These calculated values have been blurred a little, so none is exact.

Approximate HSE06 hybrid DFT | a P_{Si} center in α-quartz silica | metastable transition level below conduction band (0/-1) | 2.06 eV
For F_{O}-N_{O} in C-type yttrium oxide, the approximate HSE06 hybrid DFT metastable transition level below conduction band (-1/-2) is about -0.1 eV.
Modelling Sr_{Hf}-Hᵢ in HZO (Pc, chemically ordered alloy) with approximate HSE06 hybrid DFT, one finds that the metastable transition level below conduction band (-2/-3) is 2.60 eV.
The short answer is that the approximate HSE06 hybrid DFT metastable transition level below conduction band (-3/-4) for B_{Be}-B_{Be} in wurtzite beryllium oxide (P6₃mc) (remark: the host may rearrange around B_Be–B_Be(-4); B_Be–B_Be(-4) may not be converged) is 1.95 eV.
Approximate HSE06 hybrid DFT | Mg_{Zr}-Si_{Zr} in monoclinic zirconia (P2₁/c) (remark: the host may rearrange around Mg_Zr–Si_Zr(0)) | metastable transition level below conduction band (0/-1) | 3.08 eV
When P on Si's site next to a vacancy of N in beta-Si3N4 (P63/m) (remark: P_Si–v_N can rearrange into a lower defect) is treated with approximate HSE06 hybrid DFT, the metastable transition level below conduction band (0/-1) is about 1.7 eV.
For Sc_{Hf}-Sr_{Hf} in hafnium oxide (Pca2₁), approximate HSE06 hybrid DFT gives the metastable transition level below conduction band (-1/-2) as about 4.4 eV.
With the approximate HSE06 hybrid DFT functional, the metastable transition level below conduction band (+1/0) for Sr_{Hf}-V_{O} in monoclinic hafnium oxide (P2₁/c) works out to 5.09 eV.
The short answer is that the approximate HSE06 hybrid DFT metastable transition level below conduction band (-1/-2) for Al on Si's site next to interstitial O in β-Si3N4 (P63/m) is about 2.4 eV.
Going by approximate HSE06 hybrid DFT, the metastable transition level below conduction band (+1/0) for O_{N}-S_{N} in wurtzite gallium nitride (P6₃mc) should be about 1.04 eV.
For the metastable transition level below conduction band (+2/+1) for Sn_{Ga}-Hᵢ in wurtzite gallium nitride (P6₃mc), the approximate HSE06 hybrid DFT value is 0.5 eV.
